Source of all values: a machine-learned model estimating the named method's output, not calculations or measurements. Some random noise has been added.

Based on ML-estimated HSE06, the defect-pair binding energy (all species neutral, positive for attraction) for the Si-on-W substitution next to Si occupying one Se site in bulk 2H-WSe2 is estimated at about 1.67 eV.
Q: What is the ML-estimated r2SCAN interface segregation energy for a single F interstitial at the plane of contact between PtGe (MnP type) and Si(111) (remark: an idealized interface)? A: -1.5 eV.
The ML-estimated r2SCAN value of the interfacial segregation energy (energy at the preferred interface site, taking the semiconductor interior as zero) for interstitial F sitting between the amorphous Sc0.9Al0.1O1.5 film and the Si(001) surface (remark: an idealized interface; a learned potential made the glass) is about -2.3 eV.
The ML-estimated r2SCAN prediction for the segregation energy (final minus initial energy as the dopant leaves the semiconductor interior for the best interface site) of interstitial Mn sitting between the Lu (hcp) film and the Si(111) surface (remark: an idealized interface) is -2.36 eV.
Q: What is the ML-estimated HSE06 interstitial trapping energy (energy before capture minus energy after, neutral charge states throughout) for an extra Ti atom between lattice sites held at the Sb4V cluster in Ge (Fd-3m)? A: 1.6 eV.
Result for a substitutional Ni atom directly beside a substitutional O atom in germanium, ML-estimated HSE06 level, association energy (energy released on pairing, with all species neutral): 1.2 eV.
We consider a single H interstitial at the interface between Sn and SiGe(110) (remark: an idealized interface), for which the ML-estimated r2SCAN minimum segregation energy (interface minus semiconductor interior, at the most favourable site) is about -1.01 eV.
ML-estimated HSE06 | hexagonal La2O3 with a single B interstitial sitting right next to substitutional Sn on the La site | pair dissociation energy (energy needed to split the neutral pair into isolated neutral defects) | 3.0 eV
The ML-estimated HSE06 number for the neutral-pair binding energy of Ag at an interstitial site and N on the Ge sublattice in adjacent positions in the SiGe, ordered as zinc blende (the real alloy is random) lattice is 1.6 eV.
According to ML-estimated r2SCAN, the bulk-to-interface segregation energy for an interstitial Zn atom at the boundary between SiGe(110) and a film of La (remark: an idealized interface) equals about -1.8 eV.
For the best-site segregation energy for C substituting for Si at the interface of Ca (fcc) on Si(001) (remark: an idealized interface), the ML-estimated r2SCAN value is -0.3 eV.
Here the minimum segregation energy (interface minus semiconductor interior, at the most favourable site) for Mg at a site normally held by Si in the interfacial region of RhIn (relaxed from COD 1539275)/Si(001) (remark: an idealized interface) is given by ML-estimated r2SCAN as -3.8 eV.
Turning to Pd(001) on wurtzite-type ZnO(10-10) with 3.6e14 Cl atoms per square centimetre trapped beneath the film (remark: not checked against measurements), the ML-estimated r2SCAN work of separation after relaxation amounts to 0.3 J/m².
The ML-estimated r2SCAN number for the dopant segregation energy (best interface site relative to the semiconductor interior, negative if the interface is preferred) of one As atom in place of a host Si atom located at the Si(001)/amorphous Y2O3 boundary (remark: an idealized interface; a learned potential made the glass) is -0.30 eV.
The ML-estimated HSE06 result for the full dissociation energy (cost of separating the cluster into a vacancy and individual dopants, all neutral) of a vacant site bordered by one Te and one Ge in substitutional positions in silicon is 3.53 eV.
The table lists the ML-estimated r2SCAN relaxed separation energy per unit area for TiN(001) on FeSi-type CoSi(001) with an amount of H equivalent to 1/3 ML where the two meet (remark: not checked against measurements) as 0.4 J/m2.
The interfacial segregation energy for a single O interstitial at the interface that Si(001) forms with Ti (hcp) (remark: an idealized interface), according to ML-estimated r2SCAN, is -0.90 eV.
